Estimates for ideal, clean interfaces

compound & functional & remark & result \\
\hline
I-43d Cu15Si4(100) on F-43m InSb(100) & estimated r²SCAN+rVV10 & this method failed a lab check: work of separation & work of separation (WoS) 1.5 J m-2 \\
B2 NdCd(111) covered by CaF2-type NiSi$_{2}$(110) & estimated r²SCAN+rVV10 & - & work of separation (WoS) 2.4 J m-2 \\
monoclinic InGa$_{3}$N$_{4}$(010) [wurtzite (11-20)] covered by B2 PrHg(100) & estimated r²SCAN+rVV10 & this method failed a lab check: work of separation & work of separation (WoS) 3.1 J m-2 \\
trigonal AlPO$_{4}$(10$\bar{1}$0) covered by orthorhombic RbO(011) & estimated r²SCAN+rVV10 & - & work of separation (WoS) 0.6 J m-2 \\
α-Li$_{2}$O(111) covered by cubic HgF$_{2}$(100) & estimated r²SCAN+rVV10 & - & work of separation (WoS) 0.8 J m-2 \\
CuAu-I-type MnPt(101) covered by hexagonal TaSi$_{2}$(0001) & estimated r²SCAN+rVV10 & - & work of separation (WoS) 3.8 J m-2 \\
tetragonal CuBSe$_{2}$(101) covered by tetragonal CrO$_{2}$(101) & estimated r²SCAN+rVV10 & this method failed a lab check: work of separation & work of separation (WoS) 1.1 J m-2 \\
hexagonal BN(0001) covered by cubic GaN(111)B & estimated r²SCAN+rVV10 & - & work of separation (WoS) 0.5 J m-2 \\
tetragonal Sr$_{2}$TiO$_{4}$(110) covered by tetragonal Pt$_{2}$Si(112) & estimated r²SCAN+rVV10 & this method failed a lab check: work of separation & work of separation (WoS) 1.2 J m-2 \\
cubic HoTl(100) covered by B1 ThSe(100) & estimated r²SCAN+rVV10 & - & work of separation (WoS) 1.6 J m-2 \\
I4/mmm Sr4P2O(001) on R-3c Al2O3(11-23) & estimated r²SCAN+rVV10 & - & work of separation (WoS) 2 J m-2 \\
Nb(110)/PtSi(011) (MnP structure) interface & estimated r²SCAN+rVV10 & this method has passed no lab check, and failed one on pairs that react & interfacial cleavage energy 3.6 J m-2 \\
Fm-3m Al(111) on Pnma Sn2S3(001) & estimated r²SCAN+rVV10 & this method failed a lab check: work of separation & work of separation (WoS) 0.8 J m-2 \\
Im-3m Fe(110) on Cmcm HfTe5(010) & estimated r²SCAN+rVV10 & - & work of separation (WoS) 1.4 J m-2 \\
hexagonal Ho(10$\bar{1}$1) covered by NaCl-type ThP(100) & estimated r²SCAN+rVV10 & - & work of separation (WoS) 1.9 J m-2 \\
cubic BaMoO$_{3}$(100) covered by tetragonal HfSiS(001) & estimated r²SCAN+rVV10 & - & work of separation (WoS) 1 J m-2 \\